Properties predicted by machine learning for real and hypothetical materials (not calculations):

When TiTc(100) grown on Gd3BiO3(100) is calculated with ML-r²SCAN+rVV10 (remark: this method failed a lab check), the work of separation is 2.56 J/m².
We ran ML-r²SCAN+rVV10 on F-43m AlSb(110) on Fd-3m ZnFe2O4(110) (remark: this method failed a lab check) and found that its work of separation is 1.63 J/m².
When Pm-3m TmMg(100) on Fm-3m NbN(100), fit 2 is calculated with ML-r²SCAN+rVV10 (remark: this method failed a lab check), the work of separation is 2.57 J/m².
We ran ML-r²SCAN+rVV10 on Na2S(111) grown on Nb(100) (remark: this method failed a lab check) and found that its work of separation is 0.98 J/m².
When Ba2ZnBi2(010) grown on Sc2O3(100) is calculated with ML-r²SCAN+rVV10 (remark: this method failed a lab check), the work of separation is 1.19 J/m².
When P-3m1 Sb2Te(0001) on R-3m Bi2Se3(0001) is calculated with ML-r²SCAN+rVV10 (remark: this method failed a lab check), the work of separation is 0.32 J/m².
When Ta(110) grown on hexagonal NbN(10-10) is calculated with ML-r²SCAN+rVV10 (remark: this method failed a lab check), the work of separation is 4.44 J/m².
When R32 Ni3Se2(10-11) on R-3c FeBO3(10-14) is calculated with ML-r²SCAN+rVV10 (remark: this method failed a lab check), the work of separation is 0.62 J/m².
We ran ML-r²SCAN+rVV10 on LiCl(100) grown on Hf3Si2(110) (remark: this method failed a lab check) and found that its work of separation is 0.88 J/m².
When BaBr2(001) grown on ScNbO4(010) is calculated with ML-r²SCAN+rVV10 (remark: this method failed a lab check), the work of separation is 0.53 J/m².
When BaSrTi2O6(100) [perovskite (110)] grown on Ir2P(110) is calculated with ML-r²SCAN+rVV10 (remark: this method failed a lab check), the work of separation is 1.54 J/m².
We ran ML-r²SCAN+rVV10 on I222 Ag2BaSnSe4(001) on Pnma Sb2S3(100) (remark: this method failed a lab check) and found that its work of separation is 0.28 J/m².
When R32 Ni3S2(10-11) on P42/mnm FeGa3(101) is calculated with ML-r²SCAN+rVV10 (remark: this method failed a lab check), the work of separation is 1.93 J/m².
We ran ML-r²SCAN+rVV10 on ZrTe3(001) grown on CuBSe2(110) (remark: this method failed a lab check) and found that its work of separation is 0.26 J/m².
When Ca3VN3(010) grown on RbHoSe2(10-14) is calculated with ML-r²SCAN+rVV10 (remark: this method failed a lab check), the work of separation is 0.86 J/m².
We ran ML-r²SCAN+rVV10 on SrGa4(112) grown on LiCl(100) (remark: this method failed a lab check) and found that its work of separation is 0.30 J/m².
We ran ML-r²SCAN+rVV10 on NbB(010) grown on Zn2SnO4(100) [spinel (110)], fit 2 (remark: this method failed a lab check) and found that its work of separation is 3.51 J/m².
We ran ML-r²SCAN+rVV10 on P213 RhSi(100) on R-3 ZnSnF6(01-12) (remark: this method failed a lab check) and found that its work of separation is 0.52 J/m².
When I41/a SrWO4(001) on P4/nmm SnO(001) is calculated with ML-r²SCAN+rVV10 (remark: this method failed a lab check), the work of separation is 0.36 J/m².
When Ti(0001) grown on TiB(001) is calculated with ML-r²SCAN+rVV10 (remark: this method failed a lab check), the work of separation is 4.84 J/m².
When Pd7Se2(001) grown on B6P(0001) is calculated with ML-r²SCAN+rVV10 (remark: this method failed a lab check), the work of separation is 3.36 J/m².
When Sn(100) grown on TmAu(111) is calculated with ML-r²SCAN+rVV10 (remark: this method failed a lab check), the work of separation is 2.17 J/m².
When CaF2(110) grown on Ge(111) is calculated with ML-r²SCAN+rVV10 (remark: this method failed a lab check), the work of separation is 0.48 J/m².
We ran ML-r²SCAN+rVV10 on Ti2GaC(0001) grown on Mo3Ge(100) (remark: this method failed a lab check) and found that its work of separation is 4.51 J/m².
We ran ML-r²SCAN+rVV10 on Sn(110) grown on Ru(0001) (remark: this method failed a lab check) and found that its work of separation is 3.10 J/m².
When TbAsO4(100) grown on CoP(110) (F-43m) is calculated with ML-r²SCAN+rVV10 (remark: this method failed a lab check), the work of separation is 0.81 J/m².
When Bi2TeO6(010) grown on Ag2ZnSnS4(001) is calculated with ML-r²SCAN+rVV10 (remark: this method failed a lab check), the work of separation is 0.67 J/m².
We ran ML-r²SCAN+rVV10 on KF(100) grown on Al(100) (remark: this method failed a lab check) and found that its work of separation is 0.41 J/m².
We ran ML-r²SCAN+rVV10 on NbAs(001) grown on SrS2(112) (remark: this method failed a lab check) and found that its work of separation is 2.66 J/m².
We ran ML-r²SCAN+rVV10 on Cd(10-10) grown on BaAgP(10-10) (remark: this method failed a lab check) and found that its work of separation is 0.89 J/m².
We ran ML-r²SCAN+rVV10 on CrSb(10-11) grown on SrTe(100) (remark: this method failed a lab check) and found that its work of separation is 0.92 J/m².
We ran ML-r²SCAN+rVV10 on ferroelectric orthorhombic HfO2(100) grown on MoSe2(0001) (remark: this method failed a lab check) and found that its work of separation is 0.39 J/m².